Neural-network predictions for known or invented materials (not first-principles results)

When an isolated Nb impurity in face-centered cubic Pd is calculated with ML-r²SCAN, the heat of solution from its element is -2.61 eV.
We ran ML-r2SCAN+rVV10 on Fm3̄m niobium nitride (100) on top of Immm CsS (010) (remark: this method failed a lab check) and found that its work of separation is 0.70 J/m².
When a V_Ni⁰ center in NiAl₂O₅ (space group Cmcm) (at the Ni-rich extreme) is calculated with ML-r2SCAN+U, the formation energy is 5.96 eV.
When β-Al₀.₂₅In₀.₂₅Ga₁.₅O₃/β-(AlₓGa₁₋ₓ)₂O₃ (x = 0.25) on a (2̄01) β-Al₀.₇₅In₀.₅Ga₀.₇₅O₃ substrate is calculated with an ML model of a dielectric-dependent hybrid + spin-orbit coupling (remark: this method failed a lab check), the hole barrier from the first layer into the second is 0.07 eV.
When a Hᵢ center in LiNbO₂ (space group P6₃/mmc) is calculated with ML-HSE (remark: further charges may be stable), the transition level above valence band (0/-1) is 1.96 eV.
When the Au(Cu) alloy at 900 K is calculated with ML-r²SCAN, the free energy of segregation to grain boundaries is -0.16 eV.
When Nb₆AuSn (space group Pm3̄) is calculated with ML-r²SCAN, the bulk modulus is 178 GPa.
We ran ML-r2SCAN+rVV10 on Ge(SO₄)₂ (space group P4₁) and found that its shear modulus is 31.3 GPa.
When Mg6AlGa2Cu5Pd (space group P4mm) is calculated with ML-r²SCAN, the shear modulus is 40.3 GPa.
We ran ML-r2SCAN+rVV10 with HSE06 band edges on an I4₁/amd yttrium disilicide (103)/Fm3̄m barium fluoride (111) Schottky contact (remark: this method failed a lab check) and found that its electron barrier is 2.62 eV.
We ran ML-r²SCAN on BP (space group F4̄3m) and found that its electron effective mass is 0.33 electron masses.
When amorphous Cr55La45 oxide is calculated with ML-r2SCAN with HSE06's shift (remark: a learned potential made the glass; this method failed a lab check), the estimated Tauc gap is 3.90 eV.
When Ca₇BeGe₁₆O₄₀ (space group Cm) is calculated with ML-r²SCAN, the shear modulus is 76 GPa.
We ran ML-r2SCAN+rVV10 on GaC₃NS₂Cl₅ (space group P1̄) and found that its hole mass is 6.8 m_e.
When KAc₄F₁₃(100) (space group I4̄) is calculated with ML-r²SCAN, the surface energy is 0.59 J/m².
When Cs₂NiSiO₄ (space group Cmc2₁) is calculated with ML-r2SCAN+U, the hole mass is 13.4 m_e.
When a dinickel germanide/4H-SiC (0001̄) Schottky junction is calculated with ML-r²SCAN, the interface energy is 1.42 J/m².
We ran an ML model of a dielectric-dependent hybrid + spin-orbit coupling on β-Al₀.₇₅In₀.₅Ga₀.₇₅O₃/β-(InₓGa₁₋ₓ)₂O₃ (x = 0.125) on a (010) β-Ga₂O₃ substrate (remark: this method failed a lab check) and found that its electron barrier from the first layer into the second is -0.19 eV.
We ran ML-r2SCAN+rVV10 on AlSiYOxNy glass (Al:Si:Y = 57:37:6, O:N = 50:50) (remark: a learned potential made the glass) and found that its formation energy is -2.17 eV/atom.
When the amorphous hafnium oxide/Hf₃W interface is calculated with ML-r²SCAN (remark: a learned potential made the glass; this method failed a lab check), the effective work function is 3.49 eV.
When Mg₃(GaO₃)(PO₄) (space group Cm) is calculated with ML-r²SCAN, the mean linear thermal expansion at 300 K is 7.1 ppm/K.
When Cs₂NpPaBr₆Cl₆ (space group P2/c) is calculated with ML-r2SCAN+rVV10, the hole mass is 9.6 m_e.
When Zr₃AuP (space group Cmcm) is calculated with ML-HSE, the estimated band gap is 0.00 eV.
We ran ML-r²SCAN on Mo₈Si₁₅ (space group I4/mmm) and found that its estimated band gap is 0.00 eV.